Neural-network predictions for known or invented materials (not calculations).

Formula  Space group  System  Functional  Remark  Result
HfZr–amorphous alumina interface, interfacial oxygen 7 nm⁻²  -  -  ML-r²SCAN  a learned potential made the glass  unrelaxed work of separation 2.49 J m-2
Mg4As2O9  P-3c1  -  ML-r²SCAN  -  elastic shear modulus 98 GPa
actinium nickel manganese oxide Ac2NiMnO6  R-3  Al_Ni, growth conditions giving the lowest defect formation energy  ML-r2SCAN with HSE06 band edges  further charges may be stable  defect formation energy with E_F halfway between the VBM and CBM -0.04 eV
orthorhombic rubidium tetrachlorozincate (001) contacted by trigonal dititanium oxide (01-11)  -  -  ML-r2SCAN+rVV10 with HSE06 band edges  this method failed a lab check  Φ_Bn 0.58 eV
a-Ge23Si13Se64 (at.%)  -  -  an ML model of a learned potential  -  mass density 3.74 g/cc
scandium tungsten nitride Sc2WN4  Fd-3m  -  ML-r²SCAN  -  Tr(κ_L)/3 of the isotopically pure material at 300 K (BTE, r2SCAN functional) 19.6 W/m·K
barium tin manganese telluride BaSnMnTe3  Cm  -  ML-HSE06  -  estimated band gap 1.52 eV
Ti2SnPo9S16O8  P21  temperature: 300  ML-r²SCAN  -  Tr(κ_L)/3 of the isotopically pure material at 300 K (BTE, r2SCAN functional) 0.85 W/m·K
copper niobium telluride Cu3NbTe4  P-42m  -  ML-r2SCAN+rVV10  without LO-TO splitting  highest optical phonon frequency at Γ 268 cm⁻¹
amorphous TiZrO4 on Ga2AsP  -  -  ML-r2SCAN with hybrid band edges  a learned potential made the glass; this method failed a lab check  CBO (insulator minus the semiconductor) 0.50 eV
MnGa7Hg8Te16  P-1  -  ML-r²SCAN  -  elastic shear modulus 12.8 GPa
Tc5GeSi2  I4/mcm  (110) surface  ML-r²SCAN  -  vacuum work function 4.75 eV
manganese  Fm-3m  dilute La impurity  ML-r²SCAN  -  ΔH_sol (elemental solute reference) 2.26 eV
a-(SiO2)0.517(MgO)0.333(Al2O3)0.126(Ta2O5)0.023  -  -  ML-r²SCAN  a learned potential made the glass  form. energy -2.96 eV per atom
B  Im-3m  dilute Mg solute  ML-r²SCAN  -  ΔH_sol (elemental solute reference) 0.87 eV
a-(ZnO)0.772(Lu2O3)0.087(WO3)0.141  -  -  ML-r²SCAN  a learned potential made the glass  ε(0) 14.7